Estimated by a model fitted to DFT

α-Al2O3, Be-on-Al substitution paired with Mg at a site normally held by Al at nearest-neighbour distance | ML-predicted HSE06 | binding energy in the neutral charge state 0.88 eV
SnO2 in P42/mnm, vanadium migration by the interstitial mechanism, rutile, charge +2 | ML-predicted DFT-HSE06 | migration barrier 1.03 eV
ceria (CeO2) in Fm-3m, complex of a fluorine atom occupying an oxygen site and substitutional yttrium on the cerium sublattice | ML-predicted HSE06 | complex binding energy for total charge 0 0.35 eV
β-Ga2O3 in C2/m, Fe in place of one Ga atom paired with Re in place of one Ga atom | ML-HSE06 | E_B (neutral) 0.37 eV
monoclinic ZrO2 in P21/c, Ca on Zr's site next to Fe on Zr's site | estimated HSE06 (remark: shallow levels aren't counted) | transition level above valence band (-2/-3) 1.82 eV
germanium, nearest-neighbour configuration of a single C interstitial and Be at a site normally held by Ge | estimated HSE06 | binding energy (positive if they attract) (Be_Ge(-2) + C_i(+1) + h⁺ → Be_Ge–C_i(0)) 1.75 eV
CaF2 in Fm-3m, complex of substitutional Ga on the F site and the O interstitial at nearest-neighbour separation | estimated HSE06 (remark: shallow levels aren't counted) | transition level above valence band (0/-1) 5.97 eV
HfZrO4 in Pc, Na-on-Zr substitution directly beside one Mg atom in place of a host Zr atom, an ordered alloy | ML-predicted HSE06 (remark: shallow levels aren't counted) | (-1/-3) level measured from the valence band maximum 1.58 eV
α-quartz SiO2, vacancy of O next to interstitial Na | ML-predicted HSE06 (remark: shallow levels aren't counted) | (+3/+1) level measured from the valence band maximum 1.65 eV
polar orthorhombic HfO2, complex of substitutional Nb on the Hf site and the Ca-on-Hf substitution at nearest-neighbour separation | ML-HSE06 | binding energy for all-neutral constituents 2.9 eV
β-Si3N4 in P63/m, complex of an indium atom occupying a silicon site and substitutional selenium on the nitrogen sublattice | ML-HSE06 | binding energy when E_F lies at mid-gap 0.73 eV
SiC in F-43m, mobile interstitial Mo in the +4 charge state, 3C | estimated r2SCAN | kinetic barrier to long-range diffusion 2.84 eV
wurtzite GaN in P63mc, nearest-neighbor pair of a Sb_Ga substitution and substitutional C on the Ga sublattice | surrogate HSE06 | binding energy for E_F pinned at the valence band's top -0.52 eV
BN in F-43m, 1NN complex of a single K atom replacing B with one Be atom in place of a host B atom | ML-HSE06 | binding energy with pair and constituents neutral 1.88 eV
molybdenite (MoS2) in P63/mmc, Ta_Mo-Ta_Mo pair | estimated HSE06 | binding energy at E_F = mid-gap -0.54 eV
ZnTe in F-43m, Zr in interstitial configuration [0], zinc-blende | ML-estimated r2SCAN | hopping barrier for long-range diffusion 1.14 eV